{"formula": "Sr2Zn4Ga3Sn", "sg": "P-4m2", "xc": "ML-DFT-r2SCAN", "volume-normalized absorption cross section of a small nanosphere in water (400–700 nm) [μm²/μm³]": 14.1}
{"formula": "GdAlTeO6", "sg": "C2/c", "xc": "ML-r2SCAN+U", "ΔE to next CB (same spin) [eV]": 0.16}
{"formula": "Ca3Sr3Bi2N2", "sg": "P63/mmc, No. 194", "xc": "ML-r2SCAN+rVV10 and r2SCAN", "summed IR intensity ΣI_IR [km/mol]": 8565}
{"formula": "LaCaAgGaO5", "sg": "C2/m, No. 12", "xc": "ML-r2SCAN+U", "vibrational free energy at 200 K [meV atom⁻¹]": 39.7}
{"formula": "Ge3TeSe3S2", "sg": "Immm, No. 71", "xc": "ML-r2SCAN+rVV10", "interband ε_2 at 0.5 eV": 3.18}
{"formula": "GeAsTe3", "sg": "P-31m, No. 162", "xc": "ML-r2SCAN+rVV10", "vibrational free energy at 100 K [meV atom⁻¹]": 11.7}
{"formula": "Hf2Pd3Pt4Au4", "sg": "Pmmn, No. 59", "xc": "ML-DFT-r2SCAN", "single-crystal elastic constant C44 [GPa]": 73.2}
{"formula": "Cs12LiAg5ScTa5Te20Se4", "sg": "F222", "xc": "ML-DFT-HSE06", "estimated fundamental gap including spin–orbit effects [eV]": 1.64}